Output of a DFT surrogate for possibly hypothetical materials:

At the ML-RPBE level, the CaGa (010) surface (Cmcm) shows a ΔE_N (RPBE) of -0.52 eV. At the ML-r²SCAN+rVV10 level, GaSeI (Pmmn) shows an elastic shear modulus of 14.5 GPa. According to ML-r²SCAN+rVV10, the RbNd<sub>2</sub>AuS<sub>4</sub> (130) surface (Cmcm) (remark: 4f levels left out) has an ionization potential (IP) of 4.49 eV. At the ML-DFT-HSE06 level, Fe<sub>5</sub>Cu<sub>4</sub>SiGePd<sub>5</sub> (Cm) shows a predicted energy band gap of 0.00 eV. According to ML-DFT-r2SCAN, the MnAlY<sub>8</sub> (20-23) surface (P-6m2) has a surface energy of 1.10 J m⁻². According to ML-r²SCAN+rVV10 with HSE06 band edges, U at the Cd position (U<sub>Cd</sub>) in MgHgCd<sub>2</sub>Se<sub>4</sub> (I-42m) (in the growth limit that most favours this defect) (remark: further charges may be stable) has a formation energy for E<sub>F</sub> in the middle of the band gap of 1.17 eV. According to ML-DFT-r2SCAN, Ir4Be3Si (I4/mmm) has a free-carrier plasma frequency of 7.25 eV. According to ML-DFT-r2SCAN, glassy W<sub>0.57</sub>La<sub>0.1</sub>Sb<sub>0.19</sub>B<sub>0.14</sub> (remark: a learned potential made the glass) has a gravimetric density of 12.75 g/cc. According to ML-DFT-r2SCAN, an isolated Cr impurity in Sc (scandium) (P6<sub>3</sub>/mmc) has an impurity solution energy relative to its pure element of 0.66 eV. According to ML-r²SCAN+rVV10 with HSE06 band edges, tantalum nitride (110)/1L-antimonene (remark: this method failed a lab check) has an E<sub>c</sub> − E<sub>F</sub> at the interface of 0.89 eV. According to ML-r²SCAN+rVV10, the AgLiBeSnTe<sub>4</sub> (100) surface (I-4) has a surface energy of 0.53 J m⁻². At the ML-DFT-r2SCAN level, the (010) surface of ScPtGa4 (Cmcm) shows an E<sub>vac</sub> − E<sub>F</sub> of 4.45 eV. At the ML-r²SCAN+rVV10 with HSE06 band edges level, tantalum(111)/1L-MoSi<sub>2</sub>N<sub>4</sub> (remark: this method failed a lab check) shows an E<sub>c</sub> − E<sub>F</sub> at the interface of -0.07 eV. At the ML-G0W0 with spin-orbit coupling level, KNa2HSe2O8 (P1) shows a predicted energy band gap of 7.63 eV. According to ML-DFT-r2SCAN, Cd<sub>2</sub>MnSnO<sub>6</sub> (R3) has a heat of formation of -1.64 eV/atom. According to ML-DFT-r2SCAN, a film of CoGa<sub>3</sub> on gallium arsenide (110) has a γ<sub>int</sub> of 0.94 J m⁻². According to ML-DFT-r2SCAN, Cr<sub>4</sub>AlB<sub>4</sub> (R-3m) has a bulk modulus of 232 GPa. According to ML-r²SCAN and HSE06, Mg<sub>7</sub>CdZn<sub>24</sub>O<sub>32</sub> (P1) has a low-frequency dielectric constant of 7.9. At the ML-r²SCAN+rVV10 level, pyrochlore lutetium stannate shows a heat of formation of -2.90 eV/atom. At the ML-r²SCAN+rVV10 level, the Ag<sub>2</sub>ZnSiTe<sub>2</sub>S<sub>2</sub> (100) surface (C2) shows an ionization potential (IP) of 5.03 eV. At the ML-r²SCAN+rVV10 with HSE06 band edges level, rhodium(110)/1L-MoSSe (Se side down) (remark: this method failed a lab check) shows an E<sub>c</sub> − E<sub>F</sub> at the interface of 1.00 eV. According to ML-DFT-r2SCAN, W<sub>0.73</sub>Ge<sub>0.27</sub>O<sub>2.73</sub> glass (remark: a learned potential made the glass) has a static dielectric constant of 9.2. According to ML-r²SCAN+rVV10, rubidium bromide (100) [Fm-3m] on an AlGaAs<sub>2</sub>(001) [P-4m2] [zincblende (100)] substrate (remark: this method failed a lab check) has a W<sub>sep</sub> of 0.32 J m⁻². At the ML-DFT-r2SCAN level, an isolated Hf impurity in Co (cobalt metal) (Im-3m) shows an impurity solution energy relative to its pure element of -0.24 eV.